Estimated by a model fitted to DFT

Calculations on Fm-3m Au(110)/P63/mmc Be(0001) with ML-r²SCAN+rVV10 yield a work per unit area to separate the interface into two free surfaces of 2.72 J m-2.